Surrogate-model predictions

## monoclinic HfO2 (P21/c), Lu at a Hf site next to N substituting for O
ML-predicted HSE06 results
remark: shallow levels aren't counted
energy of the +4/+3 transition above the valence band top: 0.73 eV